Estimated by a model fitted to DFT

YNi$_2$(100)/PaAs$_2$(001) stack by ML-estimated r2SCAN+rVV10 → work of separation 2.39 J/m²
Pt$_2$Si(112)/NbB$_2$(0001) stack by ML-estimated r2SCAN+rVV10 → work of separation 4.66 J/m²
Bi(01-12)/GaSb(110) stack by ML-estimated r2SCAN+rVV10 (remark: this method failed a lab check: work of separation) → work of separation 0.46 J/m²
P-3m1 PdTe2(0001) on Pnnm PtO2(010) by ML-estimated r2SCAN+rVV10 (remark: this method failed a lab check: work of separation) → work of separation 1.32 J/m²
Pnma Ni3B(001) on Fd-3m YNi2(100) by ML-estimated r2SCAN+rVV10 → work of separation 4.34 J/m²
Fd-3m YPt2(110) on Pm-3m TbMg(110) by ML-estimated r2SCAN+rVV10 → work of separation 3.12 J/m²
Ta$_2$Ni(110)/KSnAs(10-10) stack by ML-estimated r2SCAN+rVV10 (remark: this method failed a lab check: work of separation) → work of separation 2.54 J/m²
Sn(110)/YZn(110) stack by ML-estimated r2SCAN+rVV10 → work of separation 2.07 J/m²